According to ML-r2SCAN, Be6Si5O12 (space group I4122) has an ε_elec from r2SCAN of 3.21.
At the ML-r2SCAN level, the (20-3) surface of Cr2Zr3 (space group C2/m) shows a vacuum work function of 3.59 eV.
According to ML-r2SCAN+rVV10, a-Ta₁₁.₉P₁₀La₉.₄O₆₈.₈ (remark: a learned potential made the glass) has a modulus of elasticity of 68 GPa.
According to ML-r2SCAN with HSE06's shift, amorphous germanium-antimony-tellurium-selenium (47 at.% Ge, 23 at.% Sb, 12 at.% Te and 18 at.% Se) (remark: a learned potential made the glass; this method failed a lab check) has an estimated Tauc gap of 0.35 eV.
According to ML-r2SCAN, RuZn₃ in contact with AlGaN₂ (101̄0) has a specific interfacial energy of 1.76 J/m².
At the ML model of the study of a defect (r2SCAN, against HSE06's band edges) level, the H interstitial (Hᵢ) in BeSiN₂ (beryllium silicon nitride) (space group #33) (remark: further charges may be stable) shows a formation energy of the defect with the Fermi level at mid-gap, under growth conditions that favour it of 2.81 eV.
According to ML-r2SCAN+rVV10, a-Zr₁₀.₉Nb₉.₉Y₇.₇Zn₆.₇O₆₄.₈ (remark: a learned potential made the glass) has a modulus of elasticity of 111 GPa.
According to ML-r2SCAN, Ta3O4 (space group P-1) has a bulk modulus K of 210 GPa.
At the ML-r2SCAN level, the (100) surface of LaRh₂Bi₂ (space group #11) shows a ΔE_O* (r2SCAN) of -0.88 eV.
According to ML-r2SCAN, the (011̄2) surface of Hf₂Bi₂N (space group #164) has a vacuum work function of 3.97 eV.
According to ML-r2SCAN+rVV10, LaSrNiIr (space group R3m) has a formation energy of -0.33 eV/atom.
According to ML-r2SCAN, Hf3VS8 (space group R-3m) has a shear modulus G of 17.1 GPa.
At the ML-r2SCAN level, a dilute Se solute in W (space group Fm-3m) shows a solution enthalpy referenced to the pure solute element of 3.13 eV.
According to ML-r2SCAN+rVV10 with HSE06 band edges, Pt (001) bonded to C (111) (diamond structure) has a Schottky barrier Φn of 3.97 eV.
According to ML-r2SCAN, the (001) surface of PbMoO4 (space group P21/c) has a surface energy γ of 0.25 J/m².
At the ML-r2SCAN level, BaNi₄Sb₃ (space group #123) shows an intraband plasma frequency of 4.10 eV.